BeO(112̄0)/CdSnP₂(101); ML-r2SCAN+rVV10 (remark: this method failed a lab check); ideal work of separation (W_sep): 0.36 J/m2
interface between Hf(0001) and orthorhombic perovskite-structured LaInO₃(001); ML-r2SCAN+rVV10 with HSE06 band edges; Schottky barrier Φn: 0.67 eV
LiIrHfB₆ [P6̄m2, hexagonal]; ML-DFT-r2SCAN; intrinsic resistivity at 300 K: 28.8 uOhm cm
Mg₈Ag₄Pd₂Pt₅ [C2, monoclinic]; ML-DFT-r2SCAN; formation enthalpy: -0.58 eV/atom
ZnCdTe (6.25% Zn)/Hg₀.₃₇₅Cd₀.₆₂₅Se₀.₅₆₂₅Te₀.₄₃₇₅ heterojunction on a (001) CdTe substrate; ML-HSE06 + spin-orbit coupling (remark: this method failed a lab check); conduction-band edge of the second layer above that of the first layer: -0.85 eV
BaAgAuZn₂ [Imm2, orthorhombic]; ML-DFT-r2SCAN; plasma frequency ωp: 4.85 eV
MgTiSe₃ [P1, triclinic], at T = 300 K; ML-r2SCAN+rVV10; monoisotopic lattice thermal conductivity: 2.48 W/mK
O in Ir at 650 K; ML-DFT-r2SCAN; GB segregation free energy: -1.39 eV
InPSb (43.75% Sb)/AlGaSb (75% Al) heterojunction on a (001) InP₀.₈₁₂₅Sb₀.₁₈₇₅ substrate; ML-HSE06 + spin-orbit coupling (remark: this method failed a lab check); conduction-band edge of the second layer above that of the first layer: 0.78 eV
CuAlS₂(101)/RuSb₂(101) stack; ML-r2SCAN+rVV10 with HSE06 band edges; valence-band edge of the film above that of the substrate: -1.02 eV
interface between Nb(110) and zircon-structured YPO₄(100); ML-r2SCAN+rVV10 with HSE06 band edges; Schottky barrier Φn: 3.07 eV
CrF3·9H2O [R3]; ML-r2SCAN+U; electron band mass: 20.1 m₀
SrAg₂Pb₃Se₂S₆ [P1, triclinic]; ML-r2SCAN+rVV10; modulus of rigidity: 14.3 GPa
amorphous Si2Nb2O9 on GaAs; ML-r2SCAN with hybrid band edges (remark: a learned potential made the glass; this method failed a lab check); conduction-band edge of the insulator above that of the semiconductor: 1.05 eV
amorphous Hf73Si23Al4 oxide; ML-r2SCAN with HSE06's shift (remark: a learned potential made the glass; this method failed a lab check); predicted E_Tauc: 5.70 eV
Ga3AlSb4 [P-43m], Sn on Ga's site, in the growth that favours it most; ML-r2SCAN+rVV10 with HSE06 band edges (remark: further charges may be stable); defect formation energy at mid-gap: 0.46 eV
AlSiSe₃ [P3̄1m, trigonal]; ML-r2SCAN+rVV10 (remark: without LO-TO splitting); highest phonon wavenumber at q = 0 (without LO–TO splitting): 542 cm⁻¹
Y₂TeSe₂ [P1̄, triclinic]; ML-r2SCAN+rVV10; directionally averaged lattice thermal conductivity κl at 300 K for a monoisotopic composition (Peierls–Boltzmann equation, r2SCAN): 3.22 W/mK
Ru [P63/mmc], dilute Pd solute; ML-DFT-r2SCAN; solution energy referenced to the solute's elemental chemical potential: 0.72 eV
CsNi₈ (101̄2) surface [P6₃/mmc, hexagonal]; ML-DFT-r2SCAN; E_vac − EF: 3.21 eV
RaZrSeO₆ [P312, trigonal]; ML-DFT-r2SCAN; hole effective mass mp*: 2.82 m₀
InAs/InAlSb (12.5% In) heterojunction on a (110) GaSb substrate; ML-HSE06 + spin-orbit coupling (remark: this method failed a lab check); conduction-band edge of the second layer above that of the first layer: 1.39 eV
Ti2Be6NiBi2Pd4 [P4mm]; ML-DFT-r2SCAN; formation enthalpy: -0.38 eV/atom
Sr2CrTiO6 [P4/mmm], neutral O vacancy, O-rich; ML-r2SCAN+U; ΔEf: 1.73 eV
Hg₀.₃₇₅Cd₀.₁₂₅Mg₀.₅Te/ZnMgTe (31.25% Zn) heterojunction on a (001) GaSb substrate; ML-HSE06 + spin-orbit coupling (remark: this method failed a lab check); valence-band edge of the first layer above that of the second layer: 0.43 eV
Hf₉IrRuC₈ (011̄1) surface [P3m1, trigonal]; ML-DFT-r2SCAN; surface energy per unit area: 2.05 J/m2
Na₂PrAlO₄ [I4̄2m, tetragonal]; ML-DFT-r2SCAN; modulus of rigidity: 43.9 GPa
LiMoO₂ [C2/m, monoclinic]; ML-r2SCAN+U (remark: without LO-TO splitting); highest phonon wavenumber at q = 0 (without LO–TO splitting): 577 cm⁻¹
IrPb on amorphous Al2O3; ML-DFT-r2SCAN (remark: a learned potential made the glass; this method failed a lab check); effective work function: 4.12 eV
V4AgMg [P4/mmm]; ML-DFT-r2SCAN; plasma frequency ωp: 3.13 eV
K₀.₅Na₀.₅Nb₀.₅Sb₀.₅O₃/LaGa₀.₇₅Sc₀.₂₅O₃ heterojunction on a (001) BiAl₀.₂₅Sc₀.₇₅O₃ substrate; an ML model of a dielectric-dependent hybrid + spin-orbit coupling (remark: this method failed a lab check); valence-band edge of the first layer above that of the second layer: -0.34 eV
BiRuO₅ [C2/c, monoclinic]; ML-PBEsol+U; static k value: 31.9